Surrogate-model predictions

Interstitial niobium (Nb_i) diffusion in orthorhombic YF3 (triply positive) was studied in surrogate r2SCAN, where its migration barrier equals 1.86 eV.

Interstitial niobium (Nb_i) diffusion in rock-salt MgO (net charge +5) was studied in ML-r2SCAN, where its migration barrier equals 3.6 eV.

Germanium-vacancy-assisted migration of germanium-site iodine in diamond-cubic Ge (doubly negative) was studied in ML-predicted r2SCAN, where its migration barrier equals 1.38 eV.

Titanium-vacancy-assisted migration of titanium-site phosphorus in rutile TiO2 (triply negative) was studied in estimated r2SCAN, where its migration barrier equals 2 eV.

Within ML-estimated r2SCAN, interstitial aluminum (Al_i) diffusion in zinc-blende InP (triply positive) is found to have a migration barrier of 1.41 eV.

Within ML-estimated r2SCAN, interstitial palladium (Pd_i) diffusion in monoclinic ZrO2 (singly positive) is found to have a migration barrier of 2.83 eV.

Sulfur-vacancy-assisted migration of sulfur-site selenium in zinc-blende ZnS (net charge 0) was studied in ML-r2SCAN, where its migration barrier equals 2.46 eV.

Oxygen-vacancy-assisted migration of oxygen-site chlorine in wurtzite BeO (singly positive) was studied in ML-estimated HSE06, where its migration barrier equals 5.17 eV.

Within ML-r2SCAN, tantalum-vacancy-assisted migration of tantalum-site tellurium in bcc Ta is found to have a migration barrier of 1.09 eV.

Aluminum-vacancy-assisted migration of aluminum-site lithium in wurtzite AlN (net charge -5) was studied in ML-estimated r2SCAN, where its migration barrier equals 2.17 eV.

Within surrogate HSE06, interstitial lutetium (Lu_i) diffusion in bulk 2H-WSe2 (singly positive) is found to have a migration barrier of 1.65 eV.

Interstitial indium (In_i) diffusion in cuprite Cu2O (singly positive) was studied in ML-predicted r2SCAN, where its migration barrier equals 0.44 eV.